Surrogate-model predictions

[estimated r2SCAN+rVV10] CuTe(001)/Ba3SiO5(110) (remark: this method failed a lab check: work of separation): separation work = 0.36 J/m^2
[estimated r2SCAN+rVV10] Sc(0001) on Ti2N(110) (anti-rutile structure) (remark: this method has passed no lab check, and failed one on pairs that react): ideal work of separation (W_sep) = 2.77 J/m^2
[estimated r2SCAN+rVV10] YCo5(0001)/BaHCl(001) (remark: this method failed a lab check: work of separation): separation work = 0.73 J/m^2
[estimated r2SCAN+rVV10] Mg3NF3(100)/ZnCr2O4(100): separation work = 1.71 J/m^2